Estimates for ideal, clean interfaces

Within estimated r2SCAN+rVV10, cubic YZn(100) on a L21 Co2FeAl(100) substrate is found to have a work of separation (WoS) of 3.61 J m-2.
Within estimated r2SCAN+rVV10, tetragonal YSi2(001) on a cubic SnTe(111) substrate (remark: this method failed a lab check: work of separation) is found to have a work of separation (WoS) of 0.7 J m-2.
Within estimated r2SCAN+rVV10, hexagonal NbN(10-12) on a rhombohedral RbTmS2(0001) substrate (remark: this method failed a lab check: work of separation) is found to have a work of separation (WoS) of 0.47 J m-2.
hexagonal Nd(0001) on a rhombohedral CrBr3(0001) substrate was studied in estimated r2SCAN+rVV10 (remark: this method failed a lab check: work of separation), where its work of separation (WoS) equals 1.15 J m-2.
Within estimated r2SCAN+rVV10, the Mg(0001)–N-ended TaN(0001) (tungsten carbide structure) interface (remark: this method has passed no lab check, and failed one on pairs that react) is found to have an interfacial cleavage energy of 4.37 J m-2.
Within estimated r2SCAN+rVV10, monoclinic Ti8Se3(001) on a trigonal BeF2(10-11) substrate (remark: this method failed a lab check: work of separation) is found to have a work of separation (WoS) of 1.13 J m-2.
bcc Li(110) on a cubic Ir3Ge7(110) substrate was studied in estimated r2SCAN+rVV10, where its work of separation (WoS) equals 2.23 J m-2.
P63/mmc Ti2GaC(0001) on R-3m NaErS2(0001) was studied in estimated r2SCAN+rVV10 (remark: this method failed a lab check: work of separation), where its work of separation (WoS) equals 1.48 J m-2.
cubic ZrC(100) on a WC-type MoP(0001) substrate was studied in estimated r2SCAN+rVV10, where its work of separation (WoS) equals 4.03 J m-2.
Within estimated r2SCAN+rVV10, P6/mmm ScB2(11-20) on I-4 InPS4(100) (remark: this method failed a lab check: work of separation) is found to have a work of separation (WoS) of 2.05 J m-2.
cubic PrB6(111) on a hexagonal La(0001) substrate was studied in estimated r2SCAN+rVV10, where its work of separation (WoS) equals 2.23 J m-2.
Within estimated r2SCAN+rVV10, sulvanite-type Cu3TaTe4(100) on an antiperovskite K3OI(100) substrate is found to have a work of separation (WoS) of 0.99 J m-2.
cubic LuNiSb(100) on a tetragonal Ca4As2O(001) substrate was studied in estimated r2SCAN+rVV10, where its work of separation (WoS) equals 1.77 J m-2.
orthorhombic Sb2S3(100) on a tetragonal CdGeAs2(100) substrate was studied in estimated r2SCAN+rVV10, where its work of separation (WoS) equals 0.47 J m-2.
fcc Ag(111) on a rock-salt GdSb(100) substrate was studied in estimated r2SCAN+rVV10, where its work of separation (WoS) equals 1.5 J m-2.
the In(101)–PtSi(210) (MnP structure) interface was studied in estimated r2SCAN+rVV10 (remark: this method has passed no lab check, and failed one on pairs that react), where its interfacial cleavage energy equals 1.6 J m-2.
orthorhombic Ru5Si3(110) on a D03 Fe3Al(110) substrate was studied in estimated r2SCAN+rVV10, where its work of separation (WoS) equals 4.86 J m-2.
monoclinic LaNbO4(010) on a monoclinic SrAl4O7(110) substrate was studied in estimated r2SCAN+rVV10, where its work of separation (WoS) equals 1.42 J m-2.
Within estimated r2SCAN+rVV10, γ′-Cu3Al(100) on a hexagonal Cd(10-10) substrate is found to have a work of separation (WoS) of 1.87 J m-2.
Within estimated r2SCAN+rVV10, Al(001) on TiSi2(111) (C49 structure) (remark: this method has passed no lab check, and failed one on pairs that react) is found to have an interfacial cleavage energy of 1.9 J m-2.
hexagonal Ti(10-11) on an orthorhombic Y3Ge5(011) substrate was studied in estimated r2SCAN+rVV10, where its work of separation (WoS) equals 3.55 J m-2.
Im-3m Fe(110) on Fm-3m Rh(100) was studied in estimated r2SCAN+rVV10, where its work of separation (WoS) equals 5.21 J m-2.
cubic SrF2(110) on a rhombohedral CuAlO2(11-20) substrate was studied in estimated r2SCAN+rVV10, where its work of separation (WoS) equals 0.96 J m-2.
cubic LuS(100) on an orthorhombic AlGaN2(010) [wurtzite (10-10)] substrate was studied in estimated r2SCAN+rVV10 (remark: this method failed a lab check: work of separation), where its work of separation (WoS) equals 1.73 J m-2.
Within estimated r2SCAN+rVV10, fcc Ag(111) on a cubic Co2MnSi(110) substrate is found to have a work of separation (WoS) of 2.58 J m-2.
cubic PtAl(100) on a tetragonal TiAl3(001) substrate was studied in estimated r2SCAN+rVV10, where its work of separation (WoS) equals 3.06 J m-2.
perovskite NdScO3(100) on a zinc-blende BeTe(110) substrate was studied in estimated r2SCAN+rVV10, where its work of separation (WoS) equals 1.71 J m-2.
Within estimated r2SCAN+rVV10, α-Ti3AlC2(0001) on a cubic ScPd3(100) substrate is found to have a work of separation (WoS) of 4.51 J m-2.
Within estimated r2SCAN+rVV10, Fm-3m ThGe(100) on I-42d CdSiAs2(101) (remark: this method failed a lab check: work of separation) is found to have a work of separation (WoS) of 1.03 J m-2.
Within estimated r2SCAN+rVV10, P21/c NdS2(100) on P21/c Ca3WO6(001) is found to have a work of separation (WoS) of 1.42 J m-2.
Within estimated r2SCAN+rVV10, monoclinic BiVO4(010) on a SiO2(110) [I-42d] substrate is found to have a work of separation (WoS) of 2.22 J m-2.
trigonal TiSe2(0001) on a rock-salt LiI(100) substrate was studied in estimated r2SCAN+rVV10 (remark: this method failed a lab check: work of separation), where its work of separation (WoS) equals 0.24 J m-2.